L12 HfIr₃(110)/monoclinic AlGa₃N₄(010) [wurtzite (11-20)] interface | ML-r²SCAN+rVV10 (remark: this method failed a lab check) | interface separation energy 2.76 J/m^2
FeCo4Ni7 (space group P-1), (001) surface | ML-r2SCAN | work function 4.87 eV